ML-r²SCAN with HSE06 band edges gives a substitutional arsenic impurity at the phosphorus site (As_P) in tetragonal Cu4SiP8 [I41/a] (remark: further charges may be stable) an acceptor ionization energy (0/-) of 1.6 eV. ML-DFT (r2SCAN) gives tetragonal scandium orthoniobate [I41/a] a total (electronic + ionic) dielectric constant of 36. ML-DFT (r2SCAN) predicts that tetragonal GaSb(CN)4(1 1 1) surface [P42/mcm] (from the bulk band edges) has an E_vac − E_VBM of 6.8 eV. ML-r²SCAN+D4 predicts that a neutral sulfur-site vacancy (V_S) in hexagonal SrSc2TiS6 [P-6] (at the S-rich extreme) has a formation enthalpy of 2.3 eV. ML-r²SCAN+rVV10 predicts that orthorhombic Bi9Pd12Pt6RhAu9 [Imm2] has an estimated bandgap energy of 0.0 eV. ML-r²SCAN+D3 gives amorphous Ga58Te42 (remark: a learned potential made the glass) an E_form of -0.3 eV atom⁻¹. ML-DFT (r2SCAN) predicts that trigonal K3DySb2O6 [P-3m1] has a total (electronic + ionic) dielectric constant of 9. ML-r²SCAN+D3 gives a-As27Ge18S21Se23Si11 (remark: a learned potential made the glass) an estimated energy gap excluding band tails of 1.7 eV. ML-DFT (r2SCAN) gives tetragonal VWRh4CuTa [P4/mmm] an estimated bandgap energy of 0.0 eV. ML-DFT (r2SCAN) predicts that hexagonal Pt3S4 [P63/m] has a direction-averaged coefficient of linear thermal expansion (CLTE) at 300 K of 6 10⁻⁶/K. ML-HSE06, on the structure from r²SCAN predicts that tetragonal calcium molybdenum oxide [I41/amd] has a HSE06 electronic dielectric constant of 3.1. ML-r²SCAN with HSE06 band edges predicts that O on F's site in LiAuF4 [C2/c] (remark: further charges may be stable) has a transition level ε(+/0) measured from the VBM of 0.8 eV. ML-r²SCAN with hybrid band edges predicts that amorphous Lu0.6Zr0.4O1.7/GaN (remark: a learned potential made the glass; this method failed a lab check) has an electron injection barrier of 1.5 eV. ML-r²SCAN+rVV10 predicts that TaNi3(100) (Pmmn) on a BaCl2(100) (Pnma) substrate (remark: this method failed a lab check) has an ideal work of separation (W_sep) of 0.9 J/m2. ML-r²SCAN+rVV10 gives the dilute limit of Sr doping in rhombohedral elemental antimony [R-3m] a solution energy relative to the elemental solute of -1.2 eV. ML-r²SCAN+rVV10 gives a neutral sulfur-site vacancy (v_S) in tetragonal LaVS4 [I41/amd] (at the S-rich extreme) a formation enthalpy of 2.7 eV.